About these data: all values are estimated by a machine-learned model of the named method and are neither calculated nor measured. Some random noise has been added.

The ML-estimated DFT-HSE06 functional places the association energy (neutral pair from neutral constituents, positive if bound) for a Fe atom occupying a Si lattice site complexed with a La atom occupying a Si lattice site (Fe_Si–La_Si) in zinc-blende Si0.5Ge0.5 (an ordered alloy) at about 1.13 eV.
Evaluating the pair binding energy for neutral pair from neutral constituents (energy cost of separating the pair) for the Mo-Cl pair (Mo$_{i}$–Cl$_{i}$) in Si-I with ML-estimated DFT-HSE06 gives about -0.08 eV.
System: the defect in diamond cubic elemental silicon (Fd-3m) made by adding a single boron interstitial to a vacancy decorated with one Zn on adjacent substitutional sites; functional: ML-estimated DFT-HSE06; interstitial binding energy (relative to the existing neutral cluster and a distant neutral interstitial, positive if bound): 5.6 eV.
This section concerns interstitial C next to interstitial Mn in diamond cubic Si (Fd-3m), whose binding energy (positive if they attract) (between neutral defects) in ML-estimated DFT-HSE06 is 1.6 eV.
Modelling the complex formed by a single vacancy and chromium at a substitutional site in Ge with ML-estimated DFT-HSE06, one finds that the binding energy Eb for neutral defects (positive means attraction) is 1.63 eV.
Using ML-estimated DFT-HSE06, we find that the pair binding energy (neutral pair from neutral constituents, positive means attraction) for the Ta–Au complex (Ta_i–Au_i) in zinc-blende Si0.5Ge0.5 (an ordered alloy) is about 0.7 eV.
The ML-estimated DFT-HSE06 result for the binding energy of the complex for neutral pair from neutral constituents (positive if bound) of the tungsten–indium complex (W<sub>Ge</sub>–In<sub>Si</sub>) in zinc-blende Si<sub>0.5</sub>Ge<sub>0.5</sub> (F-43m, an ordered alloy) is 0.99 eV.
Question: For an Y–Ta defect pair (YGe–TaSi) in zinc-blende Si0.5Ge0.5 (ordered alloy structure), what is the binding energy Eb for neutral pair from neutral constituents (isolated defects minus complex) in ML-estimated DFT-HSE06? Answer: 3.67 eV.
Within ML-estimated DFT-HSE06, the binding energy (positive if they attract) (between neutral defects) for a vacancy of Ge next to Nb on Ge's site in zinc-blende SiGe (F-43m, an ordered alloy) comes to 2.9 eV.
We consider the defect in elemental silicon (Si) made by adding an extra silver atom between lattice sites to the vacancy-centred Mg4V cluster (remark: all defects neutral), for which the ML-estimated DFT-HSE06 incremental interstitial binding energy is about 3.7 eV.
Note that the ML-estimated DFT-HSE06 binding energy for neutral pair from neutral constituents (energy cost of separating the pair) for the hydrogen-niobium pair (H_i–Nb_i) in zincblende GeSi (ordered alloy) is 1.4 eV.
The binding energy (positive if they attract) (between neutral defects) obtained with ML-estimated DFT-HSE06 for Pt on Si's site next to W on Ge's site in zinc-blende SiGe (F-43m, an ordered alloy) is 1.0 eV.
The complex binding energy for neutral defects (energy released on pairing) for a Cr_Ge-Cr_i pair in zincblende Si0.5Ge0.5 (an ordered alloy), according to ML-estimated DFT-HSE06, is 2.5 eV.
